Estimates, from a fitted model

Columns: ML-estimated bulk modulus B [GPa]; ML-estimated Young's modulus [gigapascals]; ML-estimated Debye temperature θ_D [K]
VCeS4 is 57 60 270
NdCo2Si9 is 128 208 560
Si6Hg2 (P2_1/c) is 71 98 300
NbEr3Na4F18 is 48.8 64 330
CaCo4Sb12 is 92 131 290
Zn2MgO4 (I4_1/amd) is 149 153 520
TaC0.9212B0.0588 is 346 504 580
CoTe2O5 is 41.1 57 270
Cd3Na3P3H4O14 is 59 72 380
AlGd3O7 is 142 164 410
Cs5Au3O2 is 18.5 20.0 110
Zn0.96Ca0.009Ba0.021Pb0.01CO3 is 121 128 510
Dy4Bi2Te8S is 45.4 63 190
InCoNi (Fm-3m) is 142 144 290
CeC2Ir2Ge is 181 193 310
Ir2In2O7 is 224 214 400